Estimated by a model fitted to DFT

[ML-predicted HSE06] HfO2 [Pca21], vacancy-mediated phosphorus diffusion, polar orthorhombic, on O's site, paired with a vacancy of O, charge 0: hopping barrier for long-range diffusion = 2.3 eV
[ML-predicted HSE06] wurtzite GaN [P63mc], As_N substitution next to a copper interstitial: energy released by the reaction As_N(0) + Cu_i(+2) → As_N–Cu_i(+2) = 0.38 eV
[estimated HSE06] β-Ga2O3, substitutional Ta on the Ga site directly beside Li on the Ga sublattice: binding energy (positive if they attract) (Fermi level at the host's own trapped hole's level) = -0.24 eV
[ML-predicted HSE06] 3C-SiC [F-43m], Be on Si's site next to Ta on C's site (remark: shallow levels aren't counted): location of ε(+1/0) above the valence band edge = 0.65 eV
[surrogate HSE06] Al2O3, interstitial Nb atom, q = +2, θ-phase: diffusion barrier = 1.13 eV
[ML-predicted HSE06] bixbyite In2O3 [Ia-3], Hf_In-C_i complex: binding energy (positive if they attract) (between neutral defects) = 0.31 eV
[estimated HSE06] monoclinic ZrO2, interstitial Na in the first coordination shell of a single Al atom replacing Zr: binding energy (attraction positive) for Al_Zr(0) + Na_i(+1) → Al_Zr–Na_i(+1) = 0.77 eV